Surrogate-model predictions

estimated r²SCAN+rVV10 predicts that a film of cubic Nb<sub>3</sub>Pt (111) on hexagonal NbAu<sub>2</sub> (10-10) has an interface separation energy of 4.9 J/m^2.

estimated r²SCAN+rVV10 gives a film of cubic V<sub>3</sub>Sn (110) on hexagonal YSi<sub>2</sub> (10-10) an interface separation energy of 4.97 J/m^2.

estimated r²SCAN+rVV10 predicts that a film of orthorhombic YGe (111) on trigonal ZrTe<sub>2</sub> (0001) has an interface separation energy of 0.78 J/m^2.

estimated r²SCAN+rVV10 gives a film of cubic TbZn (100) on cubic YPt<sub>3</sub> (100) an interface separation energy of 4.41 J/m^2.